Machine-learning estimates, not calculations

With ML-predicted HSE06, we obtain for Al on Ga's site next to interstitial N in beta-Ga2O3 in C2/m (remark: shallow levels aren't counted) a double donor level (+/2+) above E_v of 1.37 eV.

Calculations on the complex formed by a zinc dopant on a zirconium site and an aluminum dopant on a zirconium site in monoclinic zirconium dioxide with surrogate HSE06 (remark: shallow levels aren't counted) yield a transition level (3−/−) above E_v of 1.79 eV.

With ML-HSE06, we obtain for the complex formed by a rhenium dopant on an aluminum site and a lithium dopant on an aluminum site in alpha-aluminum oxide in R-3c (remark: shallow levels aren't counted) a triple acceptor level (3−/2−) above E_v of 7.48 eV.

With ML-predicted HSE06, we obtain for the complex formed by a tellurium dopant on a nitrogen site and an iron dopant on a gallium site in α-gallium nitride (remark: shallow levels aren't counted) a double donor level (+/2+) above E_v of 0.73 eV.